Estimated by a model fitted to DFT

- P4132 Ta3Al2C(100) on I41/amd MoB(001): ML-estimated r2SCAN+rVV10 work of separation 4.36 J m⁻²
- film of cubic Ca(111) on fcc Pd(110): ML-estimated r2SCAN+rVV10 work of separation 3.75 J m⁻²
- rock salt-structured LiF(110) covered by TiN(001): ML-estimated r2SCAN+rVV10 (remark: this method failed a lab check: a work of adhesion's change between two substrates) work of separation 0.68 J m⁻²
- film of δ-NbN(100) on cubic BaSnO$_3$(100): ML-estimated r2SCAN+rVV10 (remark: this method failed a lab check: work of separation) work of separation 2.21 J m⁻²
- film of WC-type MoP(10-10) on hexagonal TaS$_2$(0001): ML-estimated r2SCAN+rVV10 work of separation 0.58 J m⁻²
- film of tetragonal SnO$_2$(100) on cubic PbS(100): ML-estimated r2SCAN+rVV10 work of separation 0.43 J m⁻²
- film of trigonal Sb$_2$Te(0001) on cubic GaP(100): ML-estimated r2SCAN+rVV10 (remark: this method failed a lab check: work of separation) work of separation 0.44 J m⁻²
- film of L12 ScRh$_3$(111) on fcc Pd(110): ML-estimated r2SCAN+rVV10 work of separation 3.71 J m⁻²
- film of CsCl-type NdHg(110) on tetragonal Ba$_4$As$_2$O(001): ML-estimated r2SCAN+rVV10 (remark: this method failed a lab check: work of separation) work of separation 0.87 J m⁻²
- film of cubic SrTl(110) on cubic HfRu(110): ML-estimated r2SCAN+rVV10 work of separation 2.24 J m⁻²
- film of orthorhombic CoB(001) on tetragonal NbP(101): ML-estimated r2SCAN+rVV10 work of separation 3.71 J m⁻²
- film of hexagonal NbAu$_2$(10-10) on orthorhombic CuSbS$_2$(001): ML-estimated r2SCAN+rVV10 (remark: this method failed a lab check: work of separation) work of separation 2.87 J m⁻²
- 4H SiC(11-20) on P21/c TaON(100): ML-estimated r2SCAN+rVV10 work of separation 3.72 J m⁻²
- TiSi-ended Mn5Si3-structured Ti$_5$Si$_3$(10−11) covered by Fe(110): ML-estimated r2SCAN+rVV10 (remark: this method has passed no lab check, and failed one on pairs that react) work of separation 3.69 J m⁻²
- film of tetragonal CdGeAs$_2$(100) on hexagonal AlN(0001)A: ML-estimated r2SCAN+rVV10 work of separation 2.38 J m⁻²
- film of cubic Fe(100) on trigonal SrZn$_2$P$_2$(10-11): ML-estimated r2SCAN+rVV10 (remark: this method failed a lab check: work of separation) work of separation 2.44 J m⁻²
- Pnma NiSi(111) on I-42d CuInTe2(001): ML-estimated r2SCAN+rVV10 (remark: this method failed a lab check: work of separation) work of separation 1.66 J m⁻²
- film of orthorhombic Cu$_3$Sn(100) on orthorhombic Rb$_2$PtS$_2$(013): ML-estimated r2SCAN+rVV10 (remark: this method failed a lab check: work of separation) work of separation 0.89 J m⁻²
- rutile-structured MgF$_2$(101) covered by Sn(100): ML-estimated r2SCAN+rVV10 (remark: this method failed a lab check: a work of adhesion's change between two substrates) work of separation 0.3 J m⁻²
- film of orthorhombic Y$_4$C$_5$(010) on fcc Cu(100): ML-estimated r2SCAN+rVV10 work of separation 2.56 J m⁻²
- film of rhombohedral Ba$_2$NF(01-12) on cubic Si(111): ML-estimated r2SCAN+rVV10 work of separation 0.96 J m⁻²
- film of trigonal Tm$_2$O$_2$S(0001) on scheelite CaWO$_4$(112): ML-estimated r2SCAN+rVV10 work of separation 1.1 J m⁻²
- film of rock-salt ErAs(100) on 1T-PtTe$_2$(0001): ML-estimated r2SCAN+rVV10 work of separation 0.6 J m⁻²
- film of tetragonal InGaP$_2$(100) [zincblende (110)] on orthorhombic Sr$_2$Nb$_2$O$_7$(010): ML-estimated r2SCAN+rVV10 work of separation 0.85 J m⁻²